Estimated by a model fitted to DFT

Task: estimate the estimated r2SCAN+rVV10 result for Ba(110) on MoO2(010) (tugarinovite structure) (remark: this method has passed no lab check, and failed one on pairs that react).
Answer: ideal work of separation (W_sep) 2.31 J/m2

Q: What does estimated r2SCAN+rVV10 give for TiSi2(021) [Cmcm] with a tetragonal CoPt(100) overlayer?
A: The separation work is 4.71 J/m2.

Task: estimate the estimated r2SCAN+rVV10 result for Fd-3m Bi2Ir2O7(100) on Pm-3m Ni3Si(100).
Answer: separation work 2.06 J/m2

Task: estimate the estimated r2SCAN+rVV10 result for orthorhombic Ti6Ge5(010) with a tetragonal TiAl3(001) overlayer.
Answer: separation work 3.38 J/m2

Task: estimate the estimated r2SCAN+rVV10 result for SiO2(001) [I-42d] with a tetragonal HfSiS(001) overlayer (remark: this method failed a lab check: work of separation).
Answer: separation work 1.32 J/m2

Task: estimate the estimated r2SCAN+rVV10 result for hexagonal MgTe(10-10) with a trigonal CaI2(0001) overlayer.
Answer: separation work 0.18 J/m2

Task: estimate the estimated r2SCAN+rVV10 result for trigonal TiSe2(0001) with a cubic HfW2(111) overlayer.
Answer: separation work 2.6 J/m2

Task: estimate the estimated r2SCAN+rVV10 result for P63/mmc La(0001) on P63/mmc Sr(10-11).
Answer: separation work 1.15 J/m2

Q: What does estimated r2SCAN+rVV10 give for cubic ZnS(110) with a tetragonal PdS(110) overlayer?
A: The separation work is 0.37 J/m2.

Task: estimate the estimated r2SCAN+rVV10 result for tetragonal TaP(101) with a hexagonal Zr3Al3C5(0001) overlayer.
Answer: separation work 2.76 J/m2

Q: What does estimated r2SCAN+rVV10 give for cubic CsAu(100) with a rhombohedral CuRhO2(10-11) overlayer?
A: The separation work is 1.39 J/m2.

Task: estimate the estimated r2SCAN+rVV10 result for tetragonal CoPt(001) with an orthorhombic MoP2(021) overlayer.
Answer: separation work 3.69 J/m2